Estimates from a network trained on simulations for real and hypothetical materials (not simulated directly)

Crystal & Space group & Case & Method & Remark & Result \\
\hline
GaO$_{9}$Sb$_{3}$ & P2$_{1}$/m & - & ML-HSE06 & - & estimated electronic band gap 2.75 eV \\
Ca$_{4}$Mg$_{8}$S$_{3}$Te$_{9}$ & P2$_{1}$3 & - & ML-r2SCAN and r2SCAN+rVV10 & - & static k value 10.7 \\
amorphous Ag62Al34P4 oxide & - & - & ML-r2SCAN & a learned potential made the glass & static k value 12.5 \\
C49 ZrSi$_{2}$(010) contact to cubic ZnTe(110) & - & - & ML-r2SCAN+rVV10 with HSE06 band edges & this method failed a lab check & n-SBH 1.11 eV \\
amorphous Sc56Ta26Si18 oxide & - & - & an ML model of a learned potential & - & specific mass 4.79 g/cm3 \\
Nb/β-Ga$_{2}$O$_{3}$(100) & - & - & ML-r2SCAN with HSE06 band edges & this method failed a lab check & n-SBH 0.23 eV \\
LaSi/6H-SiC(0001) & - & - & ML-r2SCAN with HSE06 band edges & this method failed a lab check & n-SBH 0.75 eV \\
Al & - & Ba at infinite dilution & ML-r2SCAN & - & dissolution energy from the elemental solute 3.25 eV \\
a-Ca$_{2}$La$_{2}$O$_{5}$ on a Ge substrate & - & - & ML-r2SCAN with hybrid band edges & a learned potential made the glass; this method failed a lab check & CBO (insulator − the semiconductor) 2.47 eV \\
glassy C$_{49}$Si$_{30}$N$_{21}$ (2.683 g/cm3) & - & - & ML-r2SCAN+rVV10 & a learned potential made the glass & elastic modulus (E) 244 GPa \\
tetragonal CsAuCl$_{3}$(100)/hexagonal CaAgAs(10$\bar{1}$0) & - & - & ML-r2SCAN+rVV10 with HSE06 band edges & - & VBO (film − the substrate) -1.11 eV \\
GeMn$_{4}$Na$_{8}$S$_{16}$Sn$_{3}$ & Pna2$_{1}$ & - & ML-r2SCAN & - & CBM effective mass 0.97 m₀ \\
amorphous Si0.8Tm0.2O1.9 on monolayer WSe2 & - & - & ML-r2SCAN with hybrid band edges & a learned potential made the glass; this method failed a lab check; 4f levels left out & CBO (insulator − the semiconductor) 2.00 eV \\
a-Pt$_{61}$Fe$_{20}$Ni$_{9}$P$_{10}$ (at.%) & - & - & ML-r2SCAN & a learned potential made the glass & ΔE$_{f}$ -0.25 eV per atom \\
(10$\bar{1}$4) CsTe$_{4}$Y$_{3}$ surface & R$\bar{3}$m & - & ML-r2SCAN & - & workfunction 2.81 eV \\
Ca$_{6}$Fr$_{6}$Sb$_{2}$Sn$_{3}$Sr & P4mm & - & ML-r2SCAN+rVV10 & - & CBM effective mass 0.261 m₀ \\